Estimated by a model fitted to DFT

hexagonal Hf5Al3N(10-10) covered by hexagonal LiPd(0001)
functional: ML-r²SCAN+rVV10
ideal work of separation: 3.83 J m⁻²

rhombohedral B(11-20) covered by L12 ThRh3(110)
functional: ML-r²SCAN+rVV10
remark: this method failed a lab check: work of separation
ideal work of separation: 4 J m⁻²

tetragonal NiF2(110) covered by tetragonal SrCu2O2(100)
functional: ML-r²SCAN+rVV10
ideal work of separation: 0.88 J m⁻²

P6/mmm TaB2(10-12) on Fm-3m Yb(111)
functional: ML-r²SCAN+rVV10
ideal work of separation: 3.01 J m⁻²

rhombohedral TlErS2(0001) covered by hexagonal Ni3N(0001)
functional: ML-r²SCAN+rVV10
remark: this method failed a lab check: work of separation
ideal work of separation: 0.92 J m⁻²

P63/mmc Tc(0001) on P42/mnm MoO2(101)
functional: ML-r²SCAN+rVV10
ideal work of separation: 3.11 J m⁻²

Cr(110) coating on fluorite-type BaF2(111)
functional: ML-r²SCAN+rVV10
remark: this method failed a lab check: a work of adhesion's change between two substrates
ideal work of separation: 0.67 J m⁻²

orthorhombic Ni3B(010) covered by cubic YPd3(111)
functional: ML-r²SCAN+rVV10
ideal work of separation: 3.76 J m⁻²

fcc Au(100) covered by cubic Pd3Sn(111)
functional: ML-r²SCAN+rVV10
ideal work of separation: 2.59 J m⁻²

fcc Pd(111) covered by rhombohedral Pt2Te3(0001)
functional: ML-r²SCAN+rVV10
ideal work of separation: 2 J m⁻²

cubic PbS(110) covered by NaCl-type HoS(100)
functional: ML-r²SCAN+rVV10
remark: this method failed a lab check: work of separation
ideal work of separation: 0.9 J m⁻²

Fm-3m TiN(100) on Pnnm In4Se3(010)
functional: ML-r²SCAN+rVV10
remark: this method failed a lab check: work of separation
ideal work of separation: 0.46 J m⁻²

Ni(111) coating on wurtzite-type GaN(11−20)
functional: ML-r²SCAN+rVV10
remark: this method failed its lab check
ideal work of separation: 2.43 J m⁻²

NaCl-type ErAs(100) covered by D8m V5Si3(100)
functional: ML-r²SCAN+rVV10
ideal work of separation: 2.42 J m⁻²

orthorhombic Ag3Sn(100) covered by tetragonal MnGa(001)
functional: ML-r²SCAN+rVV10
ideal work of separation: 2.53 J m⁻²

cubic MnO(100) covered by spinel ZnRh2O4(100)
functional: ML-r²SCAN+rVV10
ideal work of separation: 1.79 J m⁻²

Pm-3m HoTl(110) on I4/m Ti5Te4(110)
functional: ML-r²SCAN+rVV10
ideal work of separation: 1.2 J m⁻²

cubic SnTe(100) covered by tetragonal WSi2(001)
functional: ML-r²SCAN+rVV10
remark: this method failed a lab check: work of separation
ideal work of separation: 1.56 J m⁻²

I4/mmm NbPd3(001) on R-3m Bi(0001)
functional: ML-r²SCAN+rVV10
ideal work of separation: 1.43 J m⁻²

orthorhombic TcP3(100) covered by rhombohedral Ba3Nb2O8(0001)
functional: ML-r²SCAN+rVV10
ideal work of separation: 0.4 J m⁻²

tetragonal Cu2CdSnS4(001) covered by hexagonal Ti2AlC(0001)
functional: ML-r²SCAN+rVV10
remark: this method failed a lab check: work of separation
ideal work of separation: 3.49 J m⁻²

Fm-3m YSe(100) on I4/mmm In(101)
functional: ML-r²SCAN+rVV10
ideal work of separation: 1.08 J m⁻²

tetragonal Ta4N5(001) covered by fcc Cu(100)
functional: ML-r²SCAN+rVV10
ideal work of separation: 2.06 J m⁻²

hexagonal Ti(10-10) covered by orthorhombic YSi(001)
functional: ML-r²SCAN+rVV10
ideal work of separation: 2.97 J m⁻²

orthorhombic BaCO3(001) covered by tetragonal Ta2Ni(101)
functional: ML-r²SCAN+rVV10
remark: this method failed a lab check: work of separation
ideal work of separation: 1 J m⁻²

hexagonal ScB2(11-20) covered by marcasite-type NiSb2(010)
functional: ML-r²SCAN+rVV10
ideal work of separation: 2.05 J m⁻²

hexagonal GaS(0001) covered by orthorhombic Y3Ge4(001)
functional: ML-r²SCAN+rVV10
remark: this method failed a lab check: work of separation
ideal work of separation: 0.64 J m⁻²

trigonal Rb2PtC2(10-10) covered by α-SeO2(100)
functional: ML-r²SCAN+rVV10
ideal work of separation: 0.68 J m⁻²

orthorhombic Nb2B3(010) covered by orthorhombic Co2Si(101)
functional: ML-r²SCAN+rVV10
ideal work of separation: 4.98 J m⁻²

rhombohedral PdCoO2(01-15) covered by face-centered cubic Ag(111)
functional: ML-r²SCAN+rVV10
ideal work of separation: 2.22 J m⁻²

Cu3Au(111) coating on rutile-type SnO2(101)
functional: ML-r²SCAN+rVV10
remark: this method failed a lab check: a work of adhesion's change between two substrates
ideal work of separation: 1.82 J m⁻²

P4/mbm Mo3B2(110) on Im-3m Ra(110)
functional: ML-r²SCAN+rVV10
ideal work of separation: 2.14 J m⁻²